# Learned estimates of DFT results for possibly hypothetical materials

## rhombohedral BaCu2P10S26 (space group R-3m)
ML-r2SCAN+rVV10 shifted to the HSE06 gap results
efficiency of an ideal solar cell 0.5 μm thick by direct absorption: 9.7 %

## tetragonal K10Nb2Zn3I20Br4 (space group I-4)
ML-r2SCAN+rVV10 results
density: 3.94 g/cm³

## tetragonal CuAs2O4 (space group P42/m)
ML-r2SCAN+U results
elastic constant (C44): 18.4 GPa

## rhombohedral La3Fe2Au2Si4 (space group R-3m)
ML-r²SCAN results
elastic constant (C44): 52.9 GPa

## tetragonal Er2ZnSi2 (space group P4/mbm)
ML-r²SCAN results
interband ε2 (1.5 eV): 18.4

## orthorhombic CaTi7Cu14NiPd34 (space group Cmcm)
ML-r²SCAN results
least unscreened plasma energy over polarisations: 2.37 eV

## orthorhombic AgScZrS4 (space group Imma), for T = 300 K
ML-r²SCAN results
median speed (heat carriers): 2.21 km/s

## Mn4Ni2N (space group Fd-3m)
ML-r²SCAN results
volume: 11.7 Å³/atom

## monoclinic Sc4Cr2Si3C3 (space group C2/c)
ML-r²SCAN results
lowest plasma frequency: 0.98 eV

## tetragonal GaMoO4(O2) (space group P-421m)
ML-r2SCAN+rVV10 results
largest atomic moment: 0.46 μB

## hexagonal Ba6ZnSn (space group P-6m2)
ML-r²SCAN results
resistivity times mean free path: 76 ×10⁻¹⁶ Ω m²

## La2WO4(TeO3)2 (space group C2/c)
ML-r2SCAN shifted to the HSE06 gap results
birefringence at long wavelengths: 0.084